These calculated values have been blurred a little, so none is exact.

Note that the approximate r²SCAN E_seg (relative to bulk AlAs) for substitutional O on the As site at the AlAs/GaAs(001) interface (1.56×10¹⁴ cm⁻²) (remark: a nearly equal site gives another shift) is about -0.06 eV.
The entry for substitutional O on the N site at the Al0.25Ga0.75N/GaN(0001) interface (0.95×10¹⁴ cm⁻²) records the approximate r²SCAN E_seg (relative to bulk Al0.25Ga0.75N) as about 0.0 eV.
We consider substitutional Si on the Al, Ga or In site at the In0.5Al0.5As/In0.5Ga0.5As(001) heterointerface (0.72×10¹⁴ cm⁻²), for which the approximate r²SCAN E_seg (relative to bulk In0.5Ga0.5As) is about 0.05 eV.
Within the approximate r²SCAN approximation, the E_seg (relative to bulk Si0.5Ge0.5) for a substitutional Be impurity (Ge or Si site) at the Si0.5Ge0.5-on-Si(001) interface (0.84×10¹⁴ cm⁻²) (remark: the alloy is an ordered stand-in) takes the value about 0.14 eV.
In this work, the E_seg (relative to bulk GaAs) for interstitial copper at the interface of GaAs grown on (001)-oriented germanium (0.78×10¹⁴ cm⁻²) (remark: another sort of site lies lower) at the approximate r²SCAN level is -0.4 eV.
For Zn_Ge or Zn_Si at the Ge/Si0.25Ge0.75(001) heterointerface (1.59×10¹⁴ cm⁻²) (remark: the alloy is an ordered stand-in), the E_seg (relative to bulk Si0.25Ge0.75) expected from approximate r²SCAN is about -0.2 eV.
Result for Al- or Ga-site B at the Al0.25Ga0.75As-on-GaAs(001) interface (0.78×10¹⁴ cm⁻²), approximate r²SCAN level, E_seg (relative to bulk GaAs): -0.1 eV.
Within approximate r²SCAN, the interfacial segregation energy (Si bulk reference) for a substitutional Al impurity (Ge or Si site) at the Si0.5Ge0.5-on-Si(111) interface (0.65×10¹⁴ cm⁻²) (remark: the alloy is an ordered stand-in) comes to about -0.35 eV.
Method: approximate HSE; property: E_seg (relative to bulk InP); structure: In0.5Al0.5As on InP(001) with F incorporated interstitially at the interface (1.43×10¹⁴ cm⁻²); value: about -0.7 eV.
Checked the approximate r²SCAN E_seg (relative to bulk AlAs) for substitutional Sb on the As site at the AlAs/GaAs(001) interface (1.56×10¹⁴ cm⁻²) and got about -0.37 eV.
